{"compound": "Cu2HgSnTe2S2", "space_group": "Fmm2, orthorhombic", "method": "ML-DFT (r2SCAN)", "predicted band gap [eV]": 0.00}
{"compound": "LaIr2Ge2(0001) slab", "space_group": "P-6m2, hexagonal", "method": "ML-DFT (PBEsol)", "workfunction [eV]": 2.81}
{"compound": "MoSe2(0001)/Li2O(111) heterointerface", "method": "ML-r²SCAN+rVV10 with HSE06 band edges", "hole barrier from the film into the substrate [eV]": 0.22}
{"compound": "LaPtZnAl2(111) slab", "space_group": "P4/nmm, tetragonal", "method": "ML-DFT (r2SCAN)", "workfunction [eV]": 3.71}
{"compound": "film of Pd(001) on CaTiO3(001) (orthorhombic perovskite type)", "method": "ML-r²SCAN+rVV10 with HSE06 band edges", "n-type Schottky barrier height [eV]": 0.73}
{"compound": "CsCdHfF7", "space_group": "Cmcm, orthorhombic", "method": "ML-DFT (r2SCAN)", "average electron effective mass [m₀]": 0.64}
{"compound": "Al0.33Nb0.34Zr0.33O0.941N0.71 glass", "method": "ML-r²SCAN+rVV10", "remark": "a learned potential made the glass", "ΔE_form [eV per atom]": -2.42}
{"compound": "amorphous S55Sn39Zn6 oxide", "method": "ML-r²SCAN+rVV10", "remark": "a learned potential made the glass", "mass density (ρ) [g/cm³]": 4.15}
{"compound": "Rb4CeRuF11", "space_group": "P2_1/c, monoclinic", "method": "ML-hybrid DFT (HSE06)", "predicted band gap [eV]": 2.53}
{"compound": "I41/amd TiO2(112) on Fd-3m Ge(111)", "method": "ML-r²SCAN+rVV10 with HSE06 band edges", "hole barrier from the film into the substrate [eV]": -3.28}
{"compound": "LaCu4Ga", "space_group": "Cmmm, orthorhombic", "method": "ML-r²SCAN, from the Fermi surface", "average unscreened plasma frequency [eV]": 5.17}
{"compound": "Ba3Ca2Tb6S3O11", "space_group": "C2/m, monoclinic", "method": "ML-hybrid DFT (HSE06)", "optical dielectric constant": 4.14}